Rough figures, taken from calculations and perturbed at random.

This section concerns MgCN$_{2}$(01$\bar{1}$2) grown on HgCdO$_{2}$(100), whose conduction band offset (film relative to the substrate) in approximate r2SCAN+rVV10 with HSE06 band edges is 3.18 eV.
Density functional theory with approximate HSE puts the donor level (+/0) above E$_{v}$ for the H-F pair (H$_\text{i}$–F$_\text{i}$) in gallium nitride (remark: F_i–H_i can rearrange into a lower defect) at about 0.39 eV.
Approximate r2SCAN+rVV10 with HSE06 band edges | Pnma YScO3(001) on P-43m Cu3NbSe4(110) | conduction band offset (film relative to the substrate) | about 2.3 eV
Applied to the H-Sr pair (H$_\text{i}$–Sr$_\text{La}$) in A-type lanthanum oxide, approximate r²SCAN gives the metastable double acceptor level (-/2-) above E$_{v}$ as about 1.0 eV.
The approximate HSE06 + spin-orbit coupling conduction band offset (second layer relative to the first layer) for the Si/Ge$_{0.3125}$Si$_{0.6875}$ heterojunction on a (001) Si substrate is about 0.3 eV.
For the Zr-C pair (Zr$_\text{Al}$–C$_\text{O}$) in alpha-alumina (remark: C_O–Zr_Al(-2) is lower with its parts further apart; C_O–Zr_Al(-2) has rearranged away from the named sites; the host may rearrange around C_O–Zr_Al(-2); C_O–Zr_Al(-3) has rearranged away from the named sites; the host may rearrange around C_O–Zr_Al(-3)), approximate HSE gives the triple acceptor level (2-/3-) above E$_{v}$ as about 7.8 eV.
Entry for the Zn-N pair (Zn$_\text{Ga}$–N$_\text{O}$) in IGZO (P2/m, no. 10, an ordered alloy): approximate r²SCAN lowest total energy found for defects 3.94 Å apart minus that of the nearest pair in the -2 charge state = -0.2 eV.
If you need the ΔE$_{seg}$ (Si$_{0.75}$Ge$_{0.25}$ bulk → interface) for a substitutional Sn impurity (Ge or Si site) at the Si$_{0.75}$Ge$_{0.25}$-on-Si(110) interface (0.6×10¹⁴ per cm²) (remark: the alloy is an ordered stand-in), approximate r²SCAN gives 0.05 eV.
Modelling the P-O pair (P$_\text{S}$–O$_\text{S}$) in molybdenite (molybdenum disulfide) (P6$_{3}$/mmc, no. 194) with approximate HSE, one finds that the acceptor level (0/-) above E$_{v}$ is about 0.08 eV.
If approximate HSE is used for the Zn-Te pair (Zn$_\text{Si}$–Te$_\text{Si}$) in silicon, the resulting donor level (+/0) below E$_{c}$ is 1.25 eV.
Next is C on O's site next to N on O's site in alpha-Al2O3 (R-3c) (remark: the host may rearrange around C_O–N_O(+3)), where approximate r²SCAN puts the binding energy for (C$_\text{O}$-N$_\text{O}$)$^{•••}$ formed from C$_\text{O}^{•••}$ + N$_\text{O}^{×}$ (positive if bound) at 3.88 eV.
When the PtSeS/PtSe$_{2}$ vdW heterojunction (remark: this method failed a lab check: barrier for holes) is treated with approximate r2SCAN+rVV10 with HSE06 band edges, the valence band offset (bottom layer relative to the top layer) is about 0.56 eV.
Approximate r²SCAN | Zn incorporated on Al or In sites at the In$_{0.5}$Al$_{0.5}$As/InP(001) heterojunction interface (0.72×10¹⁴ per cm²) | ΔE$_{seg}$ (In$_{0.5}$Al$_{0.5}$As bulk → interface) | about 0.0 eV
